{"formula": "Pm-3n Nb3Sn(110) on P63/mmc Nd(0001)", "xc": "ML-r2SCAN+rVV10", "remark": "this method failed a lab check", "work of interfacial separation [J/m²]": 3.03}